Formula, Symmetry, Functional, Shear modulus [GPa]
SrLi3Cu22Ir3, R-3m, ML-r2SCAN, 51
La4SiO2, "Ibam, #72", ML-r²SCAN+rVV10, 26.6